Surrogate-model predictions (not simulated directly)

When the Al3Pd–HfSiO4 interface is calculated with ML-r2SCAN (remark: a learned potential made the glass; this method failed a lab check), the effective work function of the metal on the dielectric is 3.93 eV.

When the largely disordered WZr–Al2O3 interface, with 7 interfacial O atoms per nm² is calculated with ML-r2SCAN (remark: a learned potential made the glass; this method failed a lab check), the effective work function of the metal on the dielectric is 3.61 eV.